Surrogate-model predictions

{"compound": "film of TiAl (101) [P4/mmm] on V6Si5 (110) [Ibam]", "method": "ML-predicted r2SCAN+rVV10", "work of separation [J/m²]": 3.8}
{"compound": "P42/mnm RuO2(110) on Pm-3m K3OI(110)", "method": "ML-predicted r2SCAN+rVV10", "remark": "this method failed a lab check: work of separation", "work of separation [J/m²]": 0.7}
{"compound": "film of SrMg (100) [Pm-3m] on KMgH3 (100) [Pm-3m]", "method": "ML-predicted r2SCAN+rVV10", "remark": "this method failed a lab check: work of separation", "work of separation [J/m²]": 0.6}
{"compound": "Al (111) on top of C-terminated Ti3AlC (111)", "method": "ML-predicted r2SCAN+rVV10", "remark": "this method has passed no lab check, and failed one on pairs that react", "work of separation [J/m²]": 3.1}
{"compound": "film of Ti (10-10) [P6_3/mmc] on Cu3Al (100) [Pmmn]", "method": "ML-predicted r2SCAN+rVV10", "work of separation [J/m²]": 3.6}
{"compound": "Fm-3m TaC(100) on P-3m1 Ge2Sb2Te5(0001)", "method": "ML-predicted r2SCAN+rVV10", "remark": "this method failed a lab check: work of separation", "work of separation [J/m²]": 0.7}
{"compound": "film of HfSi (210) [Pnma] on MoP (10-10) [P-6m2]", "method": "ML-predicted r2SCAN+rVV10", "work of separation [J/m²]": 2.4}
{"compound": "film of MoO2 (100) [P4_2/mnm] on YGe3 (010) [Cmcm]", "method": "ML-predicted r2SCAN+rVV10", "work of separation [J/m²]": 2.6}
{"compound": "Pt3Sn(111) on Re-ended ReB2(0001) (rhenium diboride structure)", "method": "ML-predicted r2SCAN+rVV10", "remark": "this method has passed no lab check, and failed one on pairs that react", "work of separation [J/m²]": 4.4}
{"compound": "Pnma YCuS2(100) on Fm-3m LaN(100)", "method": "ML-predicted r2SCAN+rVV10", "work of separation [J/m²]": 0.7}
{"compound": "Pnma PdGe(011) on P63/mmc Ti2GaC(0001)", "method": "ML-predicted r2SCAN+rVV10", "work of separation [J/m²]": 3.7}
{"compound": "Pm-3m RuAl(111) on Pnma Pt3Ge2(001)", "method": "ML-predicted r2SCAN+rVV10", "work of separation [J/m²]": 3.4}
{"compound": "film of PbF2 (110) [Fm-3m] on Au2O3 (110) [Fdd2]", "method": "ML-predicted r2SCAN+rVV10", "work of separation [J/m²]": 0.8}
{"compound": "film of NbIr3 (100) [Pm-3m] on Bi2TeO6 (010) [Cmce]", "method": "ML-predicted r2SCAN+rVV10", "remark": "this method failed a lab check: work of separation", "work of separation [J/m²]": 3.2}
{"compound": "P-3m1 Sc2C(01-11) on Fm-3m VN(100)", "method": "ML-predicted r2SCAN+rVV10", "work of separation [J/m²]": 2.4}
{"compound": "film of SrSn2As2 (0001) [R-3m] on LaZn5 (0001) [P6/mmm]", "method": "ML-predicted r2SCAN+rVV10", "work of separation [J/m²]": 1}
{"compound": "Fm-3m Au(110) on Fm-3m KI(100)", "method": "ML-predicted r2SCAN+rVV10", "remark": "this method failed a lab check: work of separation", "work of separation [J/m²]": 0.5}
{"compound": "film of W (110) [Im-3m] on Ta (100) [Im-3m]", "method": "ML-predicted r2SCAN+rVV10", "work of separation [J/m²]": 5.1}
{"compound": "film of TiPtGe (110) [F-43m] on Ba2ZnO3 (001) [C2/c]", "method": "ML-predicted r2SCAN+rVV10", "work of separation [J/m²]": 1.9}
{"compound": "film of Nb2Se9 (010) [P-1] on NiO (100) [Fm-3m]", "method": "ML-predicted r2SCAN+rVV10", "work of separation [J/m²]": 0.6}
{"compound": "film of Pt2Si (112) [I4/mmm] on LaRu2 (100) [Fd-3m]", "method": "ML-predicted r2SCAN+rVV10", "work of separation [J/m²]": 3.3}
{"compound": "film of TaB (001) [Cmcm] on NbN (100) [Fm-3m]", "method": "ML-predicted r2SCAN+rVV10", "work of separation [J/m²]": 3.8}
{"compound": "film of PrH2 (111) [Fm-3m] on BaCl2 (001) [Pnma]", "method": "ML-predicted r2SCAN+rVV10", "remark": "this method failed a lab check: work of separation", "work of separation [J/m²]": 0.4}
{"compound": "Pm-3m YbIn(110) on P-3m1 Co2AlSi2(0001)", "method": "ML-predicted r2SCAN+rVV10", "work of separation [J/m²]": 2.4}
{"compound": "film of Ni3P (110) [I-4] on Fe4N (110) [Pm-3m]", "method": "ML-predicted r2SCAN+rVV10", "work of separation [J/m²]": 3.4}
{"compound": "film of Ta2Se (001) [P4/nmm] on SrMg (100) [Pm-3m]", "method": "ML-predicted r2SCAN+rVV10", "work of separation [J/m²]": 1.1}
{"compound": "film of PrPt2 (110) [Fd-3m] on La2Si2O7 (011) [P2_1/c]", "method": "ML-predicted r2SCAN+rVV10", "remark": "this method failed a lab check: work of separation", "work of separation [J/m²]": 1.6}
{"compound": "film of WN (10-10) [P-6m2] on CeO2 (110) [Fm-3m]", "method": "ML-predicted r2SCAN+rVV10", "remark": "this method failed a lab check: work of separation", "work of separation [J/m²]": 0.7}
{"compound": "film of TiAl (110) [P4/mmm] on Co (111) [Fm-3m]", "method": "ML-predicted r2SCAN+rVV10", "work of separation [J/m²]": 4.1}
{"compound": "film of FeCo (110) [Pm-3m] on CoGe (110) [C2/m]", "method": "ML-predicted r2SCAN+rVV10", "work of separation [J/m²]": 3.8}
{"compound": "film of NaHoS2 (10-14) [R-3m] on MgSiN2 (010) [Pna2_1]", "method": "ML-predicted r2SCAN+rVV10", "work of separation [J/m²]": 0.8}
{"compound": "film of LaMg2 (111) [Fd-3m] on AlN (0001)A [P6_3mc]", "method": "ML-predicted r2SCAN+rVV10", "remark": "this method failed a lab check: work of separation", "work of separation [J/m²]": 3.6}